Estimates from a network trained on simulations (not simulated directly):

Q: What does ML-r2SCAN+rVV10 give for P42/mnm MnF2(100) on P6/mmm NbB2(10-11) (remark: this method failed a lab check)?
A: The work of separation per unit area is 0.98 J/m^2.

Task: estimate the ML-HSE06 + SOC result for the In0.1875Al0.1875Ga0.625As0.5Sb0.5/In0.1875Al0.8125As0.8125Sb0.1875 interface on InP0.875Sb0.125(001) (remark: this method failed a lab check).
Answer: conduction-band offset (In0.1875Al0.8125As0.8125Sb0.1875 minus In0.1875Al0.1875Ga0.625As0.5Sb0.5) 0.31 eV

Q: What does ML-r²SCAN give for strontium metaniobate (121) (space group Pnma, #62) (from the bulk band edges)?
A: The ionization potential is 6.82 eV.

Task: estimate the ML-r2SCAN+rVV10 result for LaRu2 (100) deposited on BiInO3 (110) (remark: this method failed a lab check).
Answer: work of separation per unit area 2.87 J/m^2

Task: estimate the ML-r2SCAN+rVV10 with HSE06 band edges result for a Se-on-O antisite in O2Se3 (space group C2/m, #12) (remark: further charges may be stable).
Answer: (0/-) charge transition level above the VBM 1.33 eV

Q: What does ML-r2SCAN+rVV10 with HSE06 band edges give for the NbS2/single-layer HfSe2 junction (remark: this method failed a lab check)?
A: The Ec − EF at the interface is 1.19 eV.

Q: What does ML-r²SCAN give for chalcopyrite copper iron sulfide (112) (from the bulk band edges)?
A: The ionization potential is 6.01 eV.

Q: What does ML-r2SCAN+rVV10 with HSE06 band edges give for a Sb (0001) coating on La2SiO5 (100)?
A: The Ec − EF at the interface is 3.65 eV.

Task: estimate the ML model of a dielectric-dependent hybrid + SOC result for the β-AlIn0.25Ga0.75O3/β-Al1.25In0.5Ga0.25O3 interface on β-Ga2O3(−201) (remark: this method failed a lab check).
Answer: conduction-band offset (β-Al1.25In0.5Ga0.25O3 minus β-AlIn0.25Ga0.75O3) 0.01 eV

Task: estimate the ML-r²SCAN result for Cr3Hf (space group P4/mmm).
Answer: unscreened plasma frequency 3.41 eV

Task: estimate the ML-r2SCAN+rVV10 with HSE06 band edges result for Sc incorporated on the In sublattice in Ba3In2P4 (space group C2/c, #15) (remark: further charges may be stable).
Answer: (0/-) charge transition level above the VBM 1.86 eV

Q: What does ML-r2SCAN with HSE06 band edges give for a Lu5Si3 contact on Si (110), with Ag segregated at the interface (remark: this method failed a lab check)?
A: The Ec − EF at the interface is 0.33 eV.

Q: What does ML-r²SCAN give for Ba2CaB2N4 (space group R-3m, #166)?
A: The electronic dielectric permittivity εel (r2SCAN meta-GGA) is 4.32.

Q: What does ML-r²SCAN give for YV2Al20 (space group Fd-3m)?
A: The formation enthalpy is -0.20 eV atom⁻¹.

Q: What does ML-r²SCAN give for NiBe16Si16As32 (space group P1, #1)?
A: The formation enthalpy is -0.26 eV atom⁻¹.

Task: estimate the ML-r²SCAN result for amorphous Si83Na17 oxide (remark: a learned potential made the glass).
Answer: low-frequency dielectric constant 4.69

Q: What does ML-HSE06 on a learned potential's paths give for migration of the P vacancy in copper(I) phosphate (space group P-3m1, #164) (ion charge: 2, path: the easiest)?
A: The migration energy ΔEm is 1.65 eV.

Task: estimate the ML-r²SCAN result for Hf3Si2 on AlN(0001).
Answer: interfacial energy 2.16 J/m^2

Q: What does ML-r2SCAN+rVV10 with HSE06 band edges give for a film of Ge2ON2 (110) on hexagonal MoTe2 (0001)?
A: The valence-band offset (Ge2ON2 minus MoTe2) is -1.89 eV.

Q: What does ML-HSE06 + SOC give for Ge/Al0.5625Ga0.4375As0.4375P0.5625 on GaAs(001) (remark: this method failed a lab check)?
A: The conduction-band offset (Al0.5625Ga0.4375As0.4375P0.5625 minus Ge) is -0.03 eV.

Task: estimate the ML-r²SCAN result for In dissolved in Mo at 500 K.
Answer: grain boundary segregation free energy -0.95 eV

Q: What does ML-r²SCAN give for Zr0.48B0.24Al0.21Ge0.07O1.775 glass (remark: a learned potential made the glass)?
A: The low-frequency dielectric constant is 14.0.

Task: estimate the ML-r2SCAN and r2SCAN+rVV10 result for AcGe6BiTe5Se4 (space group P-1).
Answer: optical permittivity ε_opt 17.1

Q: What does ML-r2SCAN+rVV10 give for Bi2Sr3Te6 (space group R-3m, #166)?
A: The formation enthalpy is -1.19 eV atom⁻¹.

Task: estimate the ML-r2SCAN+rVV10 result for Zr0.4Sn0.38Si0.22O2 glass (remark: a learned potential made the glass).
Answer: Young's modulus 112 GPa

Q: What does ML-r2SCAN with HSE06 band edges give for a MoNi3 contact on AlGaN2 (000-1) (remark: this method failed a lab check)?
A: The Ec − EF at the interface is 2.37 eV.

Q: What does ML-HSE06 + SOC give for AlAs/In0.75Ga0.25As0.5P0.5 on GaAs0.357Sb0.643(001) (remark: this method failed a lab check)?
A: The conduction-band offset (In0.75Ga0.25As0.5P0.5 minus AlAs) is -0.51 eV.

Q: What does ML-r²SCAN give for potassium dihydrogen phosphate (space group P2/c, #13) (absolute temperature 300 K)?
A: The phonon thermal conductivity of the isotopically pure crystal is 1.19 W/mK.

Task: estimate the ML-r²SCAN result for Sb2(O2)Sr6 (space group P2_1/c, #14).
Answer: formation enthalpy -1.71 eV atom⁻¹

Q: What does ML-r2SCAN+rVV10 give for YOF (0001) deposited on Cu (100), fit 2 (remark: this method failed a lab check)?
A: The work of separation per unit area is 0.56 J/m^2.

Q: What does ML-r²SCAN give for GdLu3Pt4Se4 (space group Cm, #8)?
A: The bulk modulus is 93 GPa.

Task: estimate the ML-HSE result for RbSr(NO2)3 (space group R3).
Answer: optical permittivity ε_opt 2.30